Properties predicted by machine learning (not simulated directly).

Calculations on orthorhombic K₂SrCuF₁₂ in Pbcm, No. 57 with ML-DFT (r2SCAN) yield a density-of-states mass of conduction electrons of 10.4 m₀.